Estimates, from a fitted model

For each compound: ML-estimated stiffness coefficient C33 [GPa]; ML-estimated maximum zone-centre phonon frequency [cm⁻¹]
GaClO | 39, 770
SmCo2Si2C | 280, 640
Ga2Fe3S6 | 80, 420
AlGa2Ag3Te4S2 | 72, 390
CePrScP3O12 | 220, 1100
Zr0.68Ce0.32O2 | 270, 710
rhombohedral Cs4Cd3CaF12 (R-3m) | 90, 460
Zr0.86Ce0.14O2 | 260, 740
GdPt2B2C | 360, 1200
Mg0.035O0.035Al0.837Ga0.093N | 350, 820
tetragonal LaAgSe2 (I-42d) | 78, 180
Ba2F7I2Nb | 42, 620
CaCuBrF3 | 90, 530
SmLaO3 | 230, 580
Sn2As3 | 80, 200
TbFe2B2C | 280, 950